Surrogate-model predictions for possibly hypothetical materials.

compound, space group, theory, remark, result
SeO3, R-3c, ML-evGW0, -, estimated E_gap 2.68 eV
Co(0001) bonded to C-terminated tungsten carbide-type MoC(0001), -, ML-r2SCAN+rVV10, this method failed a lab check, interface separation energy 5.95 J m-2
YAg2AsSe4, P2/m, ML-r2SCAN+rVV10, -, formation energy -0.70 eV/atom
Mn4Zn7SiTe12, P1, ML-HSEsol, -, estimated E_gap 1.66 eV